These calculated values have been blurred a little, so none is exact

approximate HSE06 hybrid DFT run on monoclinic ZrO2, germanium-tantalum pair (Ge_{Zr}–Ta_{Zr}) finished: transition level above valence band (+1/-1) = 3.55 eV
approximate HSE06 hybrid DFT run on β-Si3N4, carbon-vacancy pair (C_{N}–Vac_{N}) finished: transition level above valence band (+2/0) = 1.17 eV
approximate HSE06 hybrid DFT run on 4H-SiC, boron-silicon pair (B_{C}–Si_{C}) (remark: at or just beyond a band edge in HSE06) finished: transition level above valence band (+2/+1) = 0.8 eV
approximate HSE06 hybrid DFT run on wurtzite GaN in P63mc, Ge on Ga's site next to a vacancy of Ga finished: transition level above valence band (-1/-2) = 1.68 eV
approximate HSE06 hybrid DFT run on alpha-Al2O3 in R-3c, chlorine-zinc pair (Cl_{O}–Zn_{Al}) finished: transition level above valence band (+1/0) = 0.64 eV
approximate HSE06 hybrid DFT run on ordered Hf0.5Zr0.5O2 in Pc, aluminum-vacancy pair (Al_{Zr}–Vac_{O}), an ordered alloy finished: transition level above valence band (+2/+1) = 0.76 eV
approximate HSE06 hybrid DFT run on wurtzite AlN in P63mc, N vacancy finished: transition level above valence band (+2/+1) = 0.77 eV
approximate HSE06 hybrid DFT run on β-Ga2O3, sulfur-oxygen pair (S_{O}–O_{i}) (remark: S_O–O_i(+4) can rearrange into a lower defect; S_O–O_i(+4) may not be converged; S_O–O_i(+2) has rearranged away from the named sites; the host may rearrange around S_O–O_i(+4)) finished: transition level above valence band (+4/+2) = 0.22 eV
approximate HSE06 hybrid DFT run on HfO2 in Pca21, scandium-titanium pair (Sc_{Hf}–Ti_{Hf}) (remark: the host may rearrange around Sc_Hf–Ti_Hf(+1)) finished: transition level above valence band (+1/0) = 0.55 eV
approximate HSE06 hybrid DFT run on bixbyite Y2O3, yttrium-site germanium (Ge_{Y}) (remark: some electrons of Ge_Y(-2) may be the host's own) finished: transition level above valence band (-1/-2) = 5.05 eV
approximate HSE06 hybrid DFT run on hexagonal La2O3 in P-3m1, vacancy of O next to a vacancy of O finished: transition level above valence band (+3/+2) = 3.84 eV
approximate HSE06 hybrid DFT run on rhombohedral LaAlO3, vacancy-hydrogen pair (Vac_{O}–H_{i}) (remark: the atom fills the vacancy) finished: transition level above valence band (+3/+1) = 1.73 eV